Machine-learning estimates, not calculations

estimated r2SCAN run on SnO [P4/nmm], substitutional As on the O sublattice diffusing with a O vacancy [+1], tetragonal finished: hopping barrier for long-range diffusion = 1.75 eV
ML-predicted r2SCAN run on ZnO [P63mc], Mo(i)(+2), wurtzite finished: migration barrier = 0.98 eV
estimated r2SCAN run on In2O3, I substituting O and migrating via a O vacancy in charge state +3, bixbyite finished: kinetic barrier to long-range diffusion = 2.37 eV
surrogate r2SCAN run on zircon, ZrSiO4, I_O bound to a nearest-neighbour O vacancy [+3] finished: migration barrier = 3.17 eV
ML-predicted HSE06 run on SiO2, mobile interstitial F in charge state +1, α-quartz finished: migration enthalpy = 1.59 eV
ML-r2SCAN run on HfO2, vacancy-mediated P_O (V_O partner), q = +1, polar orthorhombic finished: migration barrier = 1.68 eV
ML-estimated HSE06 run on BAs, B-site Sr with an adjacent B vacancy with charge +2, zinc-blende finished: migration barrier = 3.74 eV
ML-predicted r2SCAN run on 4H-SiC, vacancy-assisted K on Si sites (with V_Si) with charge +1 finished: rate-limiting migration barrier = 4.71 eV
surrogate HSE06 run on ZrO2, Mo_int(+3), monoclinic finished: activation energy for migration = 2.57 eV
ML-r2SCAN run on orthorhombic NiSi, I_Ni–V_Ni complex finished: activation energy for migration = 2.37 eV
surrogate HSE06 run on C [Fd-3m], vacancy-mediated Hf diffusion, diamond-cubic, on C's site, paired with a vacancy of C, charge -2 finished: migration energy = 9.07 eV
ML-predicted HSE06 run on HfZrO4 [Pc], 0 state of mobile interstitial Ar, ordered ferroelectric finished: migration enthalpy = 1.48 eV
ML-r2SCAN run on rhombohedral LaAlO3, 0 state of Cu interstitial finished: diffusion barrier = 1.25 eV
surrogate r2SCAN run on YOF [R-3m], interstitial Sn atom with charge +2, rhombohedral finished: migration enthalpy = 1.96 eV
surrogate r2SCAN run on CdTe, Ta atom at an interstitial site, q = +3, zinc-blende finished: migration barrier = 1.23 eV
estimated r2SCAN run on GaN [P63mc], -1 state of interstitial H, wurtzite finished: migration barrier = 1.65 eV